Estimates, from a fitted model

# ML-estimated high-frequency permittivity
Eu9TlP10In3, 11.3
PCl5, 3.29
K3VSe4, 4.53
Eu2MnCuO6, 7.3
TiGa4Fe3O11, 4.35
Ho2Mg4ZnO8, 3.40
TmTaO4, 4.31
Ga2Bi8Te3Se2, 26.2
Sm1.2Tm0.8CoO4, 4.44
CsKICl, 2.58
K6NiS4, 3.41
Sr2IrS0.16O3.84, 5.0
R-3m MnBi1.4Sb0.6Te4, 25.8
RbGaO2, 2.90
R-3m MgCl1.95I0.05, 2.86
K0.05Na0.95Br, 2.56
BaGa2Te4, 7.4
NaCuICl2, 3.88
Pd(SbS2)2, 10.5
Mg0.4Zn0.6O, 3.19
AgPb2F5, 3.33
I-42d SrGeP2, 8.7
Al0.64In0.0117La0.1183Ga0.23N, 4.81
CrF, 4.67
Al2Bi2Te3GeS4, 10.3
Zr0.68Ti0.32PbO3, 5.7
Sn0.47Ca0.53Se, 11.2
Cmcm Ba0.8Cs0.2Fe2Se3, 7.3
Pr2CuS4, 7.8
PbI4, 6.8
LiHfNbO5, 4.27
Na2SrSnO4, 3.24